According to ML-r2SCAN+rVV10, non-crystalline SiO$_{2}$/Bi$_{2}$O$_{3}$-doped Ta$_{2}$O$_{5}$ (18.2 mol% SiO$_{2}$ and 6.4 mol% Bi$_{2}$O$_{3}$) (remark: a learned potential made the glass) has an E$_{form}$ of -2.9 eV atom⁻¹. At the ML-r2SCAN+rVV10 level, non-crystalline Al$_{0.31}$B$_{0.29}$La$_{0.24}$Si$_{0.16}$O$_{0.63}$N$_{0.63}$ (remark: a learned potential made the glass) shows an E$_{form}$ of -2.2 eV atom⁻¹.